compound & space group & theory & incompressibility [GPa] \\
\hline
AgPbCuFeTe4 & I-4, tetragonal & ML-r2SCAN+rVV10 & 45.4 \\
ScBi3Te6 & P2_1/m, monoclinic & ML-r2SCAN+rVV10 & 31.5 \\